the ZnTe/MgSe1−xTex (x = 0.3125) heterojunction on GaSb(001) was studied in ML-HSE06 + spin-orbit coupling (remark: this method failed a lab check), where its hole barrier from ZnTe into MgSe0.6875Te0.3125 equals 1.09 eV. the Mg(0001)/YAlO3(100) interface was studied in ML-r2SCAN+rVV10 with HSE06 band edges, where its Ec − EF at the interface equals 2.41 eV. Bi2NiB2O7 [Pba2] was studied in ML-DFT-HSE06, where its ion-clamped dielectric constant equals 4.36. Within ML-r2SCAN+rVV10, a MgAl2O4(100)/CuAl(10-1) junction (remark: this method failed a lab check) is found to have an ideal work of separation (W_sep) of 2.31 J/m2. La2Zr3N6 [C2/m] (T/K = 300) was studied in ML-DFT-r2SCAN, where its lattice thermal conductivity without isotope scattering equals 3.13 W/mK. Within ML-DFT-r2SCAN, V5As3 [Cmcm] is found to have an ωp of 1.58 eV. Within ML-r2SCAN+rVV10, C14H12Cl2Cu2N6 [C2/c] is found to have an electron effective mass m* of 11.1 mₑ. Ca3Ru4Sb4 [P4/m] was studied in ML-DFT-r2SCAN, where its compression modulus equals 94 GPa. Within ML-r2SCAN+U and HSE06, Ca2Si(P2O7)2 [C2/c] is found to have an ion-clamped dielectric constant of 2.52. Within ML-r2SCAN, without spin-orbit coupling, over all directions, SrMgO2 [P-1] is found to have an electron effective mass m* of 0.42 mₑ. the Al0.875Ga0.125As0.3125P0.6875/Hg0.125Mg0.875S0.625Te0.375 heterojunction on GaP(001) was studied in ML-HSE06 + spin-orbit coupling (remark: this method failed a lab check), where its electron barrier from Al0.875Ga0.125As0.3125P0.6875 into Hg0.125Mg0.875S0.625Te0.375 equals -0.06 eV. Within ML-r2SCAN+rVV10, S3InBi2 [Pmma] is found to have a compression modulus of 49.1 GPa. VSb2 on ZnSe(110) was studied in ML-r2SCAN with HSE06 band edges (remark: this method failed a lab check), where its Ec − EF at the interface equals 1.15 eV. Within ML-DFT-r2SCAN, the (110) surface plane of AgRbSe2 [I-42d] is found to have an ionisation energy of 4.26 eV. a Mg2SiO4(010)/BaS3(001) junction was studied in ML-r2SCAN+rVV10 (remark: this method failed a lab check), where its ideal work of separation (W_sep) equals 0.77 J/m2. Within ML-DFT-HSE06, As0.44Se0.33Te0.19Sb0.04 glass (remark: a learned potential made the glass) is found to have a predicted bandgap energy with band tails omitted of 1.74 eV.